# Properties predicted by machine learning for materials that may not exist (not calculations)

With ML-r²SCAN+rVV10 with HSE06 band edges, we obtain for Fm-3m KF(100) on Ia-3 Sc2O3(100) a valence offset (film less substrate) of -2.6 eV.
With ML-HSE, we obtain for the (100) surface of Ga2GeO5 [P21/c] (from the bulk band edges) an ionization energy of 8.9 eV.